ML estimates for materials that may not exist (not calculations).

With ML-r2SCAN, we obtain for (Be,La)O_x-inserted amorphous SiO2/HfO2 at a cation dose of 3.6×10¹⁴ cm⁻² (50% Be, 50% La) (remark: a learned potential made the glass; this method failed a lab check; the HfO2 is largely crystalline) a threshold shift of -0.354 V.